Predictions of a model fitted to DFT (not first-principles results):

PbAs2S4 (Cccm), 300 K / ML-DFT (r2SCAN) / frequency below which heat is carried (90%) 160 cm-1
Mn3SiSe5 (C222), 300 K / ML-r²SCAN+rVV10 / frequency below which heat is carried (90%) 84 cm-1
SrCaSnO4 (R3), 300 K / ML-DFT (r2SCAN) / frequency below which heat is carried (90%) 168 cm-1
YScOS2 (C2/m), 300 K / ML-DFT (r2SCAN) / frequency below which heat is carried (90%) 221 cm-1
NpBiSe4S (C2), 300 K / ML-r²SCAN+rVV10 / frequency below which heat is carried (90%) 89 cm-1
HgAlMoS4 (Imma), at 300 K / ML-DFT (r2SCAN) / frequency below which heat is carried (90%) 209 cm-1
scheelite-type RbIO4, 300 K / ML-DFT (r2SCAN) / frequency below which heat is carried (90%) 94 cm-1
K3LaCo4Te4O24 (P-31c), 300 K / ML-r²SCAN+U / frequency below which heat is carried (90%) 211 cm-1
BiSCl (P63mc), 300 K / ML-r²SCAN+rVV10 / frequency below which heat is carried (90%) 101 cm-1
Cu2SiO4 (R-3), 300 K / ML-DFT (r2SCAN) / frequency below which heat is carried (90%) 136 cm-1
MgAl4O8 (R-3m), at 300 K / ML-r²SCAN+U / frequency below which heat is carried (90%) 307 cm-1
Hg3TiS6 (R3), 300 K / ML-DFT (r2SCAN) / frequency below which heat is carried (90%) 100 cm-1
Ca3CdV2(CO3)6 (P-1), 300 K / ML-r²SCAN+U / frequency below which heat is carried (90%) 182 cm-1
BeZnGe2As4 (I-4), 300 K / ML-DFT (r2SCAN) / frequency below which heat is carried (90%) 107 cm-1
Cs2UO4 (I4/mmm), 300 K / ML-DFT (r2SCAN) / frequency below which heat is carried (90%) 346 cm-1
Cs14Sc8Ti3Co7O43 (P1), 300 K / ML-r²SCAN+U / frequency below which heat is carried (90%) 189 cm-1
CuAuF4 (I4/mcm), 300 K / ML-DFT (r2SCAN) / frequency below which heat is carried (90%) 148 cm-1
Sr3GeO (Pm-3m), 300 K / ML-r²SCAN+rVV10 / frequency below which heat is carried (90%) 201 cm-1
Gd3CuSiS7 (P63), at 300 K / ML-DFT (r2SCAN) / frequency below which heat is carried (90%) 86 cm-1
V3Sr2WO6 (C2/m), 300 K / ML-r²SCAN+U / frequency below which heat is carried (90%) 185 cm-1
Sm(MoO4)(OH) (P21/c), 300 K / ML-DFT (r2SCAN) / frequency below which heat is carried (90%) 149 cm-1
MgZn2HgS4 (I-42m), 300 K / ML-DFT (r2SCAN) / frequency below which heat is carried (90%) 119 cm-1
La2InGaO6 (P21/c), at 300 K / ML-DFT (r2SCAN) / frequency below which heat is carried (90%) 189 cm-1
CdZnSe2 (P-4m2), at 300 K / ML-DFT (r2SCAN) / frequency below which heat is carried (90%) 83 cm-1
CuSe (P63mc), 300 K / ML-r²SCAN+rVV10 / frequency below which heat is carried (90%) 81 cm-1
Sr2CaCuGa2F14 (C2/c), 300 K / ML-DFT (r2SCAN) / frequency below which heat is carried (90%) 195 cm-1
SnMnO3 (C2221), at 300 K / ML-r²SCAN+U / frequency below which heat is carried (90%) 147 cm-1
Cd2SeTe (I-42d), 300 K / ML-DFT (r2SCAN) / frequency below which heat is carried (90%) 60 cm-1
CsAuTe (Cmcm), at 300 K / ML-r²SCAN+rVV10 / frequency below which heat is carried (90%) 69 cm-1
Ba2ZnO2Se (P4/mmm), at 300 K / ML-DFT (r2SCAN) / frequency below which heat is carried (90%) 209 cm-1
Pr2GeO4Te (Pbcm), 300 K / ML-DFT (r2SCAN) / frequency below which heat is carried (90%) 180 cm-1